Properties predicted by machine learning

Within ML-r²SCAN, Ag2Ge3Te4 [C2/m] is found to have an electronic permittivity of 29.9. A (103) slab of NiCu6Sn intermetallic [Pmma] was studied in ML-r²SCAN, where its work function equals 4.60 eV. a-Te-Ga-Ge (14 at.% Ga and 6 at.% Ge, balance Te) was studied in ML-r²SCAN+D3 (remark: a learned potential made the glass), where its estimated gap without tail states equals 0.91 eV. Within ML-r²SCAN, a (001) slab of cesium sodium beryllium sulfide CsNaBeS2 [I-4m2] is found to have an ionization potential of 2.31 eV. Within an ML model of a dielectric-dependent hybrid + SOC, the interface of β-Ga1.75In0.25O3 with β-Ga1.5In0.5O3, pseudomorphic on β-Ga2O3(−201) (remark: this method failed a lab check) is found to have an electron barrier from the first layer into the second of -0.13 eV. rhombohedral SrCN2(01-12) with an α-Ga(111) overlayer was studied in ML-r²SCAN+rVV10 with HSE06 band edges (remark: this method failed a lab check), where its electron barrier equals 1.78 eV. a (100)-oriented La4PNS2 surface [P2/m] was studied in ML-r²SCAN, where its work function equals 2.35 eV. SnSe(100) [Pnma] with a cubic TiN(100) overlayer was studied in ML-r²SCAN+rVV10 (remark: this method failed a lab check), where its work of separation equals 0.64 J/m². a-Se-Sb-In (32 at.% Sb and 26 at.% In, balance Se) was studied in ML-r²SCAN (remark: a learned potential made the glass), where its static dielectric constant equals 33.3. amorphous Te24Ga6Si4Se66 was studied in an ML model of a learned potential, where its density equals 4.57 g/cm³. Within ML-r²SCAN, a crystalline AuPt electrode on a-Al2O3, with 7 interfacial O atoms per nm² (remark: a learned potential made the glass; this method failed a lab check) is found to have an effective work function of 6.49 eV. tetragonal RuIn3(101) with a monoclinic TaTe2(20-1) overlayer was studied in ML-r²SCAN+rVV10 with HSE06 band edges (remark: this method failed a lab check), where its electron barrier equals 0.26 eV. Within ML-r²SCAN+rVV10 with HSE06 band edges, monoclinic ZrS3(001) with a rhombohedral Bi3Se4(0001) overlayer (remark: this method failed a lab check) is found to have an electron barrier of 0.31 eV. Within ML-r²SCAN+rVV10, a-Al-Se-Ni (39 at.% Se and 13 at.% Ni, balance Al) (remark: a learned potential made the glass) is found to have a Young's modulus of 63 GPa. the molybdenum rhodium oxide Mo5Rh2O17 [I-4m2] was studied in ML-r²SCAN+U and HSE06, where its electronic permittivity equals 5.61. amorphous N63P19Mg18 oxide was studied in ML-r²SCAN (remark: a learned potential made the glass), where its static dielectric constant equals 6.64.